Estimates, from a fitted model

Columns: ML-estimated thermal conductivity k [W/mK]; ML-estimated enthalpy of formation [eV/atom]; ML-estimated Debye θ [kelvin]; ML-estimated compression modulus [GPa]; ML-estimated Young's modulus [gigapascals]
Ga$_7$S$_{10}$ [R32, rhombohedral]: 2.40 -1.05 300 41.4 60
NaTeTl: 0.52 -0.60 130 19.3 23.0
HoO$_3$Pr: 2.07 -3.83 400 151 183
KMg0.08Cd3.92As3 [R-3m]: 1.41 -0.29 180 39.5 43.7
Na0.89Ag0.11InSe2: 0.86 -0.89 200 33.0 44.3
AlO$_6$PrTb$_2$: 2.41 -3.77 460 160 204
NbAsPd: 3.60 -0.57 280 172 153
Mg$_3$S$_7$Y$_2$: 2.41 -1.92 360 64 78